Formula & Symmetry & System & Theory & Remark & Result \\
\hline
Zr3TiN4 & I4/mmm & (211) surface & ML-r²SCAN & - & work function 2.60 eV \\
sodium barium lutetium bromide (NaBaLuBr$_6$) & P$\bar{3}$1c, no. 163 & - & ML-r2SCAN+rVV10 & - & m$_h$* 4.1 m0 \\
chromium cobalt phosphide (Cr$_5$Co$_{11}$P$_8$) & P$\bar{4}$2m, no. 111 & - & ML-r²SCAN & - & compression modulus 208 GPa \\
Zn (0001)–ML GeS interface & - & - & ML-r2SCAN+rVV10 with HSE06 band edges & this method failed a lab check & Φ$_{Bn}$ 0.91 eV \\
thallium calcium chloride (Tl$_2$CaCl$_4$) & Cmmm, no. 65 & - & ML-r2SCAN+rVV10 & - & m$_h$* 0.81 m0 \\
(11$\bar{2}$0)-oriented Zr$_3$Re$_3$Si$_2$La surface & P$\bar{6}$2m, no. 189 & - & ML-r²SCAN & - & specific surface energy 1.86 J m⁻² \\
Sr5Pt2 & C2/c & (110) surface & ML-r²SCAN & - & work function 2.52 eV \\
(331)-oriented ordered Ta$_{0.5}$Nb$_{0.5}$Al surface & Fm$\bar{3}$m, no. 225 & - & ML-r²SCAN & - & work function 4.33 eV \\
Sm2Ta3N4 & Cm & - & ML-r²SCAN & - & compression modulus 223 GPa \\
CdHgS2 & R3m & Hg and Cd on each other's sites, charge: 0 & ML-r²SCAN & - & formation energy of a close antisite pair 0.00 eV \\
ordered Ga$_{0.5}$Al$_{0.5}$Sb & P$\bar{4}$m2, no. 115 & Be$_{\mathrm{Ga}}$ defect & ML-DD-RSH-CAM & further charges may be stable & acceptor ionization energy (0/-) 0.00 eV \\
film of F$\bar{4}$3m InP (110) on Cmcm CaPtO$_3$ (010) & - & - & ML-r2SCAN+rVV10 with HSE06 band edges & - & valence band offset of InP with respect to CaPtO$_3$ 0.64 eV \\
Al8Cu & I4/mmm & - & ML-r²SCAN & - & ΔE$_f$ 0.03 eV atom⁻¹ \\
Rh (111) bonded to orthorhombic perovskite-type CaTiO$_3$ (100) & - & - & ML-r2SCAN+rVV10 with HSE06 band edges & - & Φ$_{Bn}$ 0.44 eV \\
BiBrF$_2$ & Cm, no. 8 & - & ML-r2SCAN+rVV10 & - & estimated electronic band gap 3.57 eV \\
a-WSiON (20.8 at.% W, 11.2 at.% Si, 34 at.% O and 34 at.% N) & - & - & ML-r2SCAN+rVV10 & a learned potential made the glass & density (d) 6.85 g/cc \\
amorphous zirconium lanthanum phosphorus boron oxide (La/(Zr+La+P+B) = 0.25, P/(Zr+La+P+B) = 0.09, B/(Zr+La+P+B) = 0.08) & - & - & ML-r2SCAN with HSE06's shift & a learned potential made the glass; this method failed a lab check & estimated optical gap E$_{opt}$ from Tauc extrapolation 5.30 eV \\
a-Sb-As-Te-Ge (29 at.% As, 20 at.% Te and 18 at.% Ge, balance Sb) & - & - & ML-r2SCAN+rVV10 & a learned potential made the glass & Young's modulus (Y) 31.4 GPa \\
Pmc21 InGaN2(110) [wurtzite (10-10)] on Fm-3m NaI(100) & - & - & ML-r2SCAN+rVV10 & this method failed a lab check & W$_{sep}$ 0.62 J m⁻² \\
strontium aluminum tungsten oxide (Sr$_4$Al$_6$WO$_{16}$) & I$\bar{4}$, no. 82 & - & ML-r²SCAN & - & ΔE$_f$ -3.22 eV atom⁻¹ \\
lutetium yttrium oxide (LuY$_7$O$_{12}$) & C2/c, no. 15 & V$_{\mathrm{Y}}$ defect & ML-r2SCAN with HSE06 band edges & further charges may be stable & trap level E$_t$ − E$_v$ (+/0) 1.04 eV \\
I4/mmm WSi2(110) on I41/amd TiO2(101) & - & - & ML-r2SCAN+rVV10 with HSE06 band edges & this method failed a lab check & Φ$_{Bn}$ 0.22 eV \\
hafnium titanium oxide (Hf$_2$TiO$_5$) & Pnma, no. 62 & - & ML-r2SCAN+U+rVV10 & - & m$_h$* 3.5 m0 \\
film of P4/nmm CaHBr (001) on I$\bar{4}$2d CuPN$_2$ (110), lattice match 4 & - & - & ML-r2SCAN+rVV10 with HSE06 band edges & - & valence band offset of CaHBr with respect to CuPN$_2$ -1.25 eV \\
BiRh$_7$As$_8$O$_{32}$ & P1, no. 1 & - & ML-r2SCAN+U & - & elastic shear modulus 55 GPa \\
ScBS$_3$ & P2$_1$/c, no. 14 & - & ML-r²SCAN & - & m$_h$* 1.20 m0 \\
gallium tantalum nitride (GaTaN$_2$) & R3m, no. 160 & - & ML-r²SCAN & - & ΔE$_f$ -0.72 eV atom⁻¹ \\
calcium indium fluoride (Ca$_2$InF$_8$) & Pbcn, no. 60 & - & ML-r2SCAN+U & - & elastic shear modulus 24.2 GPa \\
Mg$_x$Zn$_{1-x}$O (x = 0.3125)/In$_{0.125}$Al$_{0.75}$Ga$_{0.125}$N heterostructure, coherently strained to (0001)-oriented AlN & - & - & ML-HSE06 with spin–orbit coupling & this method failed a lab check & conduction band offset of In$_{0.125}$Al$_{0.75}$Ga$_{0.125}$N with respect to Mg$_{0.3125}$Zn$_{0.6875}$O 0.40 eV \\
monolayer GaS on Tl(0001) & - & - & ML-r2SCAN+rVV10 & - & work per unit area to rigidly separate the interface 0.32 J m⁻² \\
(100)-oriented NbCsO$_2$Cl$_2$ surface & Ama2, no. 40 & - & ML-r²SCAN & - & VBM depth below vacuum 6.33 eV \\
Sr2MgTeO6 & C2/m & Sr on Mg's site, in the growth that favours it most & ML-r2SCAN with HSE06 band edges & further charges may be stable & defect formation enthalpy with the Fermi energy at midgap 2.16 eV \\